Calculated results with some random noise added

Q: What does approximate DFT (r2SCAN) give for migration of the Ca interstitial in 3C-SiC (charge state +2)?
A: The three-dimensional migration energy is 1.5 eV.

Q: What does approximate hybrid DFT (HSE06) give for a Zr–Y defect pair (Zr_{Hf}–Y_{Hf}) in o-HfO2 (Pca2_1)?
A: The association energy (isolated defects minus complex) for EF = Ev + Eg/2 is 0.04 eV.